# Output of a DFT surrogate for possibly hypothetical materials (not calculations)

Within ML-r2SCAN+U, Hf2CuMnO6 (C2) (remark: without LO-TO splitting) is found to have a highest phonon wavenumber at q = 0 (without LO–TO splitting) of 691 cm^-1.
Within ML-r2SCAN, Ta6ZnNi6Ir2Pt3 (Pmmn) is found to have an intraband plasma frequency of 2.97 eV.
NbO2F (P3m1) was studied in ML-HSE06, where its estimated band-gap energy equals 4.38 eV.
rhombohedral ordered BaPd$_3$In$_{0.5}$Ga$_{0.5}$ (R$\bar{3}$) was studied in ML-r2SCAN, where its intraband plasma frequency equals 2.63 eV.
amorphous 68.4GeO$_2$·18.1K$_2$O·11P$_2$O$_5$·2.6MgO was studied in ML-r2SCAN+rVV10 (remark: a learned potential made the glass), where its dens. equals 3.30 g/cm3.
Within ML-HSE06, tetragonal BaMg$_2$Ru$_2$O$_7$ (I4/mmm) is found to have an estimated band-gap energy of 0.00 eV.
Within ML-r2SCAN+rVV10, monoclinic ordered Cs$_{0.5}$K$_{0.5}$AsS$_2$ (C2) is found to have a conduction-band effective mass of 0.85 m_0.
the Ga$_{0.5625}$Al$_{0.4375}$Sb/In$_{0.25}$Ga$_{0.75}$As$_{0.375}$Sb$_{0.625}$ interface, (110) orientation, at the in-plane lattice constant of GaSb was studied in ML-HSE06 with spin–orbit coupling (remark: this method failed a lab check), where its conduction band offset of the second layer with respect to the first layer equals -0.85 eV.